# Predictions of a model fitted to DFT for possibly hypothetical materials

ML-r2SCAN+rVV10 gives the V_Ba⁰ defect in BaSn₂O₃ in Pcca, orthorhombic (Ba-rich limit) a formation energy of 7.5 eV.

ML-r²SCAN predicts that Ga₆PoO₁₂ in P2₁/c, monoclinic has a formation energy of -1.8 eV per atom.

ML-r2SCAN on a learned potential's paths gives Hf migration by the interstitial mechanism in Ta4HfC3 in P63/mmc (path: the easiest) a migration barrier of 1.3 eV.

ML-r2SCAN+rVV10 with HSE06 band edges gives I4mm Pb₂ZrTiO₆(110) [perovskite (100)]/P4̄m2 Si₃Ge(210) [diamond structure (310)] a valence offset (film less substrate) of -2.5 eV.

ML-r²SCAN predicts that Au with H in solid solution (550 K) has a free energy of segregation to grain boundaries of -0.1 eV.

ML-r2SCAN+rVV10 predicts that glassy S₅₆Se₄₄ (remark: a learned potential made the glass) has a density of 3.0 g/cm³.

ML-r²SCAN predicts that a (0001)-oriented CdGa₃₀P₃₀S surface in R3, rhombohedral (from the bulk band edges) has an ionization energy of 5.3 eV.

ML-r2SCAN+rVV10 predicts that NaSiB3 in R-3m has a formation energy of -0.1 eV per atom.

ML-r2SCAN+rVV10 predicts that a (1̄11)-oriented CsCd₂Br₅ surface in P1, triclinic has a surface energy of 0.2 J/m².

ML-HSE gives Ra₂SrCa₃S₆O₂₄ in P1̄, triclinic an estimated band gap of 7.6 eV.

ML-r²SCAN predicts that a Ti₃Ir gate on a-HfSiO₄ (remark: a learned potential made the glass) has a unrelaxed work of separation of 2.8 J/m².

ML-r2SCAN with HSE06 band edges gives the Feᵢ defect in Ca₃ZnNb₂O₉ in Cc, monoclinic (remark: further charges may be stable) a transition level above valence band (+1/0) of 4.0 eV.

ML-r2SCAN with HSE06 band edges gives the Hᵢ defect in LaCuTeS in P2₁/c, monoclinic (remark: further charges may be stable) a transition level above valence band (+1/0) of 0.5 eV.

ML-r2SCAN with HSE06's shift predicts that glassy La₀.₆₁Ta₀.₃₉O₀.₄₂N₀.₉₈ (remark: a learned potential made the glass; this method failed a lab check) has an estimated Tauc gap of 3.0 eV.

ML-r2SCAN+rVV10 with HSE06 band edges gives the Ti_Y defect in YBiTe₃ in P2₁/m, monoclinic (remark: further charges may be stable) a transition level above valence band (+1/0) of 0.4 eV.

ML-r²SCAN gives the (100) surface of Na3AsS4 in I-43m a surface energy of 0.3 J/m².

ML-HSE06 + spin-orbit coupling predicts that the interface of SiGe (65.625% Ge) with Si₀.₆₈₇₅Ge₀.₂₈₁₂₅Sn₀.₀₃₁₂₅, strained to Si (001) (remark: this method failed a lab check) has an electron barrier from the first layer into the second of -0.2 eV.

an ML model of the study of a defect (r2SCAN, against HSE06's band edges) predicts that the Cᵢ defect in Ca₃Al₃SbSi₂O₁₄ in P321, trigonal (remark: further charges may be stable) has a defect's formation energy in mid-gap, under the growth that favours it of 4.2 eV.

ML-r²SCAN gives the Zr–Hf antisite pair in HfZr₂O₆ in Pca2₁, orthorhombic (charge: 0) an energy to exchange two nearby atoms of 0.1 eV.

ML-HSE06 on a learned potential's paths predicts that V_O migration in YGaO₃ in Pnma, orthorhombic (ion charge: -2, path: the easiest) has a migration barrier of 0.6 eV.

ML-r2SCAN+rVV10 predicts that CH4LaLiO7P2 in I212121 has a formation energy of -2.0 eV per atom.

ML-HSE06 + spin-orbit coupling predicts that the interface of InGaP (43.75% In) with Al₀.₅Ga₀.₅As₀.₇₅Sb₀.₂₅, strained to AlP (001) (remark: this method failed a lab check) has an electron barrier from the first layer into the second of -0.2 eV.

an ML model of a dielectric-dependent hybrid + spin-orbit coupling gives the interface of Ba₀.₅Sr₀.₅ZrO₃ with KTaO₃, strained to YInO₃ (001) (remark: this method failed a lab check) an electron barrier from the first layer into the second of -1.5 eV.

ML-HSE predicts that Mo9Si8O23At4 in P-1 has an estimated band gap of 2.4 eV.